Machine-learning estimates, not calculations

compound	symmetry	case	theory	remark	result
gallium monophosphide	-	complex formed by an As-on-Ga substitution and a Ta-on-Ga substitution	surrogate hybrid DFT (HSE06)	shallow levels aren't counted	acceptor level (-1/0) above Ev 2.2 eV
h-BN	P63/mmc	Hf on B's site next to Mg on B's site	ML-hybrid DFT (HSE06)	shallow levels aren't counted	double donor level (+1/+2) above Ev 0.43 eV
wurtzite AlN	P63mc	Ca on Al's site next to interstitial N	estimated hybrid DFT (HSE06)	shallow levels aren't counted	acceptor level (-1/0) above Ev 2.76 eV
β-trisilicon tetranitride	P63/m, no. 176	complex formed by a P-on-N substitution and a Zr-on-Si substitution	ML-estimated hybrid DFT (HSE06)	shallow levels aren't counted	double donor level (+1/+2) above Ev 1.08 eV
monoclinic HfO2	P21/c	C on O's site next to P on Hf's site	estimated hybrid DFT (HSE06)	shallow levels aren't counted	transition level (-3/-1) above Ev 4.94 eV
aluminium arsenide	-	arsenic divacancy	ML-estimated hybrid DFT (HSE06)	shallow levels aren't counted	transition level (0/+2) above Ev 0.89 eV
cubic scandium sesquioxide	Ia-3, no. 206	complex formed by a Cd-on-Sc substitution and an O vacancy	surrogate hybrid DFT (HSE06)	shallow levels aren't counted	double donor level (+1/+2) above Ev 0.48 eV
hafnium(IV) silicate	I41/amd, no. 141	complex formed by an Al-on-Hf substitution and a Sn-on-Si substitution	estimated hybrid DFT (HSE06)	shallow levels aren't counted	transition level (-3/-1) above Ev 6.02 eV
zinc monoxide	-	complex formed by a Nb-on-Zn substitution and a Ti-on-Zn substitution	ML-predicted hybrid DFT (HSE06)	shallow levels aren't counted	transition level (+4/+5) above Ev 0.99 eV
zinc-blende SiGe	-	complex formed by an Al-on-Ge substitution and a S-on-Ge substitution, ordered alloy structure	ML-predicted hybrid DFT (HSE06)	shallow levels aren't counted	donor level (0/+1) above Ev 0.86 eV
gallium mononitride	-	complex formed by an Al-on-Ga substitution and a Mo-on-Ga substitution	ML-estimated hybrid DFT (HSE06)	shallow levels aren't counted	triple donor level (+2/+3) above Ev 0.77 eV
bixbyite diindium trioxide	Ia-3, no. 206	complex formed by a Cd-on-In substitution and a Cl-on-O substitution	surrogate hybrid DFT (HSE06)	shallow levels aren't counted	donor level (0/+1) above Ev 0.33 eV
calcium difluoride	Fm-3m, no. 225	complex formed by a Cl-on-F substitution and a Ca vacancy	surrogate hybrid DFT (HSE06)	shallow levels aren't counted	double acceptor level (-2/-1) above Ev 3.33 eV
alpha-quartz SiO2	P3221	Mg on Si's site next to Re on Si's site	ML-estimated hybrid DFT (HSE06)	shallow levels aren't counted	double acceptor level (-2/-1) above Ev 6.28 eV
rutile tin(IV) oxide	-	complex formed by a Ba-on-Sn substitution and a P-on-Sn substitution	ML-estimated hybrid DFT (HSE06)	shallow levels aren't counted	donor level (0/+1) above Ev 0.88 eV
HfZrO4	Pc	In on Zr's site next to a vacancy of Zr, an ordered alloy	estimated hybrid DFT (HSE06)	shallow levels aren't counted	double acceptor level (-2/-1) above Ev 1.8 eV